{"formula": "Sr0.61Ti0.25Nb0.14O1.46 glass", "xc": "ML-r2SCAN+rVV10", "remark": "a learned potential made the glass", "formation energy [eV/atom]": -3.3}